ML estimates for real and hypothetical materials (not calculations)

Calculations on Cu6YAs3 in R3m with ML-r2SCAN+rVV10 yield a heat of formation of -0.3 eV per atom.
Calculations on the (311) face of cubic ZrC in Fm-3m with ML-DFT (PBEsol) yield a surface energy per unit area of 2.8 J m-2.
Calculations on monoclinic NdGeCoO5 in P21/c with ML-DFT (r2SCAN) (remark: 4f levels left out) yield an estimated band-gap energy of 1.1 eV.
Calculations on rhombohedral InCrO2 in R3m with ML-DFT (r2SCAN) yield an estimated band-gap energy of 0.0 eV.
With ML-DFT (r2SCAN), we obtain for the Hf2Si/GaP(001) interface a specific interface energy γi of 0.5 J m-2.
Calculations on Y3Ti2Al9 in Immm with ML-DFT (r2SCAN) yield a bulk elastic modulus of 88 GPa.
Calculations on glassy Si2Sb98 with ML-DFT (r2SCAN) (remark: a learned potential made the glass) yield a static dielectric constant ε0 of 33.
Calculations on a WSi2(110) contact to 1L GaTe with ML-r2SCAN+rVV10 yield a Wad (unrelaxed) of 0.9 J m-2.
Calculations on tetragonal ordered Sn0.5Ge0.5Se2 in P-42c with ML-r2SCAN+rVV10 yield a hole effective mass of 1.0 m_0.
Calculations on monoclinic RbAsS3 in C2/c with ML-r2SCAN+rVV10 yield a modulus of rigidity of 7 GPa.
Calculations on the (010) surface of Rb3Ca2 in C2/c with ML-r2SCAN+rVV10 yield a surface energy per unit area of 0.2 J m-2.
With ML-RPBE, we obtain for the (112) face of tetragonal Ti2NiGa5 in P4/mmm an adsorption energy of atomic hydrogen at the GGA-RPBE level of -0.3 eV.